Estimates, from a fitted model

compound | ML-estimated Hill shear modulus [GPa]
Zn2TiH2Se0.5O4.5, 27
CaZrBeO4, 77
Gd2Ba6Ti4S17, 29
Al2Ca3Ge3S12, 25
HfIn2 (space group P6/mmm), 46
Na2ZrSnAu2F14, 15
V2SeC, 80
Sr2SiS4, 20
Cd3Sc2Si3O12, 66
KNa8Ga3As6, 16
ZrBa4P4 (space group P-43n), 21
Ag0.97S0.03, 29
Ni(BC)2, 110
Fe2IrSi2, 100
Ti0.885Bi0.0224Cr0.0896O0.0018, 45
BaLaFe1.69Ni0.31O5.91, 69
MoGe3, 100
Fe0.2Mo0.8Ni7, 90
Sr0.72Co0.28, 6.8
Re0.98B2Ru0.02, 270
Cu6Si5, 58
FeMoP, 140
Pr2W3B6, 130
Ca0.27La0.73FeAs2, 45